# A fitted model's guesses for possibly hypothetical materials (not first-principles results)

compound, space group, functional, estimated band gap [eV]
Ni2Sn5Pd5Se3, P-1, ML-r2SCAN+rVV10, 0.00